| Compound | Symmetry | Method | low-frequency dielectric constant |
|---|---|---|---|
| Ba2SrNiTe2O10 | No. 46 | ML-r2SCAN+U, with HSE06's ε∞ | 13.6 |
| SrPdV2O8 | P-3m1 | ML-DFT-r2SCAN | 12.2 |
| V5C6N9O15 | No. 166 | ML-DFT-r2SCAN | 8.0 |
| CuLaMo2O8 | No. 15 | ML-DFT-r2SCAN | 19.2 |